Properties predicted by machine learning for materials that may not exist

Within ML-r2SCAN+rVV10 with HSE06 band edges, an In substitutional on Cd (In_Cd) in ordered Mg₀.₂₅Cd₀.₂₅Zn₀.₅Te (space group I4̄2m) (growth conditions giving the lowest defect formation energy) (remark: further charges may be stable) is found to have an E_form (EF at midgap) of 0.2 eV.
Within ML-r2SCAN with HSE06 band edges, a vacancy on the N sublattice (V_N) in ordered Al₀.₁₂₅Ga₀.₈₇₅N (space group Cm) (growth conditions giving the lowest defect formation energy) (remark: further charges may be stable) is found to have an E_form (EF at midgap) of 1.5 eV.